Approximate values from a learned model for possibly hypothetical materials:

| Formula | Symmetry | Theory | Effective mass of a hole (m*h) [mₑ] |
|---|---|---|---|
| Ba2 Ce1 Mn1 O6 | Fm3̄m, No. 225 | ML-DFT (r2SCAN) | 2.11 |
| I2 Pb4 Se3 | C2/m, No. 12 | ML-r2SCAN+rVV10 | 0.40 |